Rough figures, taken from calculations and perturbed at random

Compound & Space group & System & Functional & Remark & Result \\
\hline
monoclinic HfO2 & - & interstitial Fe, q = +3, unpaired electrons: 3 & approximate r2SCAN & If the spin changes on the way, to 5 unpaired electrons, the barrier in r2SCAN could be as low as 3.09 eV; If the spin changes on the way, to 5 unpaired electrons, the barrier in HSE06 could be as low as 2.86 eV & rate-limiting migration barrier (in all three dimensions) 3 eV \\
cubic BN & - & Ni_i with charge 0 & approximate r2SCAN & - & migration energy (in all three dimensions) 1.33 eV \\
Sc2O3 & Ia-3 & Ca(i) in charge state +2, bixbyite & approximate r2SCAN & - & migration barrier (in all three dimensions) 2.65 eV \\
GaSb & F-43m & Cu_int [+1], zinc-blende & approximate HSE06 & - & rate-limiting migration barrier (in all three dimensions) 0.59 eV \\
CdTe & F-43m & vacancy-mediated Mg_Cd (V_Cd partner) in charge state -2, zinc-blende & approximate HSE06 & - & migration enthalpy (in all three dimensions) 1.28 eV \\
quartz-type GeO2 & - & +1 state of mobile interstitial Cl & approximate r2SCAN & - & migration barrier (along [0 0 1]) 0.6 eV \\
C & Fd-3m & Fe in interstitial configuration in charge state 0, diamond-cubic, unpaired electrons: 2 & approximate r2SCAN & - & migration enthalpy (in all three dimensions) 1.24 eV \\
TiO2 & P42/mnm & migration of interstitial Sn, rutile, charge +4 & approximate r2SCAN & - & migration barrier (along [1 0 0]) 1.61 eV \\